# Output of a DFT surrogate for possibly hypothetical materials

ML-r2SCAN run on Zr2Al3PdGa4 (P-4m2) finished: plasmonic figure of merit −ε′/ε″ at 633 nm = 0.06